Learned estimates of DFT results (not first-principles results)

[ML-DFT (r2SCAN)] non-crystalline Hf0.59Si0.25Nb0.16O2.08 (remark: a learned potential made the glass): static relative permittivity = 14
[ML-hybrid DFT (HSE06)] LaSr3SbTe3 in #123, missing strontium atom (remark: further charges may be stable): (-/0) level relative to the valence band maximum = 0.1 eV
[ML-r²SCAN+rVV10] Pnma SrSnO3(001)/F-43m AlSb(110) interface (remark: this method failed a lab check): W_sep = 1.8 J/m²
[ML-DFT (r2SCAN)] non-crystalline Ge0.38In0.25Ga0.19Na0.18O1.51 (remark: a learned potential made the glass): static relative permittivity = 10
[ML-r²SCAN+U] Te3O12B2 in #1: predicted bandgap energy = 2.3 eV
[ML-DFT (r2SCAN)] BiSr2LiSe in #194: static dielectric constant κ = 15
[ML-r²SCAN+rVV10] Au4P4H16F4 in #1, (10-1) surface: surface formation energy = 0.2 J/m²
[ML-DFT-PBEsol] Mg6SiTe8 in #225: ε_inf = 10
[ML-DFT-PBEsol] SnHf3N2 in #194: compression modulus = 194 GPa
[ML-r²SCAN+rVV10] MgLaCl5 in #63: compression modulus = 36 GPa
[ML-DFT (r2SCAN)] ZnO(000-1)–Nb3Ir interface: energy per unit interface area = -1.0 J/m²
[ML-DFT (r2SCAN)] NdAuMn in C2/m, neutral Au vacancy, Au-rich: defect formation energy = 2.2 eV